Neural-network predictions for known or invented materials.

Crystal  Space group  Functional  Highest longitudinal phonon frequency at gamma [cm-1]
orthorhombic ScMnKS3  Cmcm, orthorhombic  ML-r²SCAN+rVV10  379
CaBa2O3  Cc  ML-r²SCAN  518